Crystal, Space group, Theory, "ε″ (interband, 1 eV)"
YCoSi₂Ni, P3̄m1, ML-r2SCAN, 23
Nb₇Ni₃B₆Pd, Cmcm, ML-r2SCAN, 43
MnNb₂Mo₂Ir₃, Pban, ML-r2SCAN, 47
Ba6Mg4Si21Pd42Pt6, P4mm, ML-r2SCAN, 36
YLu₄Zr₃Cu₄O₂, I4/mmm, ML-r2SCAN, 30
ScAg2Au, I-4m2, ML-r2SCAN, 30
Hf₅S₈, F4̄3m, ML-r2SCAN, 14
Mg₃Al₅Zn₅In₂, P3̄, ML-r2SCAN, 76
Zr3Zn2Al4, C2/m, ML-r2SCAN, 24
GaGe2, I4/mmm, ML-r2SCAN, 20
TaCrRu2Ag2, Amm2, ML-r2SCAN, 42
YAu₂Al₂, P4/nmm, ML-r2SCAN, 25
Mn5FeCo6, Cmmm, ML-r2SCAN, 25
Ti3MoCu2, I4, ML-r2SCAN, 35
HfGeAu₁₅F₅, P1, ML-r2SCAN, 28
Pd₆AlSnSi, P6̄, ML-r2SCAN, 21
BaCu4SnWO4, P-4m2, ML-r2SCAN, 10
Sc₅BS₄, I4/m, ML-r2SCAN, 3.9
Co₂PdZn₈, Cmmm, ML-r2SCAN, 38
Sc₆RhZn₅, Cmmm, ML-r2SCAN, 17
SrPAuSe3, P21/m, ML-r2SCAN+rVV10, 3.0
Zn₁₅Cu₂Ni₄Ru, P3̄m1, ML-r2SCAN, 36
LaNiIn₄, Cmcm, ML-r2SCAN, 42
CeCo₂As₂, I4/mmm, ML-r2SCAN, 34